# Predictions of a model fitted to DFT for materials that may not exist

When Lu2Pt7ZnIr3 (space group I-4m2) is calculated with ML-r²SCAN, the estimated VBM–CBM gap is 0.00 eV.
We ran ML-r²SCAN on MgB₁₆C₁₆ (space group P3m1, no. 156) and found that its estimated VBM–CBM gap is 0.49 eV.
When SrLa₂Ag₄ (space group Immm, no. 71) is calculated with ML-r²SCAN, the estimated VBM–CBM gap is 0.00 eV.
When GdSb₃S₉ (space group P2₁/m, no. 11) is calculated with ML-r²SCAN, the estimated VBM–CBM gap is 1.09 eV.
We ran ML-r²SCAN on BaErAgS₃ (space group C2/m, no. 12) (remark: 4f levels left out) and found that its estimated VBM–CBM gap is 1.18 eV.
We ran ML-r2SCAN+rVV10 on C₄H₁₂O₁₄Nb₂Zn (space group P1̄, no. 2) and found that its estimated VBM–CBM gap is 3.71 eV.
We ran ML-r2SCAN+U on Ag₂NiGaF₇ (space group Imm2, no. 44) and found that its estimated VBM–CBM gap is 2.07 eV.
When TiRh4Mg3 (space group C2/m) is calculated with ML-r²SCAN, the estimated VBM–CBM gap is 0.00 eV.
We ran ML-r2SCAN+rVV10 on HgMgSnZrAs4 (space group P4mm) and found that its estimated VBM–CBM gap is 0.00 eV.
We ran ML-r²SCAN on LaPd₅InP₂ (space group P4/mmm, no. 123) and found that its estimated VBM–CBM gap is 0.00 eV.
When C₄H₁₀N₄Si (space group P2₁, no. 4) is calculated with ML-r2SCAN+rVV10, the estimated VBM–CBM gap is 5.01 eV.
We ran ML-r2SCAN+rVV10 on Zr₂As₂Te (space group P2₁/m, no. 11) and found that its estimated VBM–CBM gap is 0.00 eV.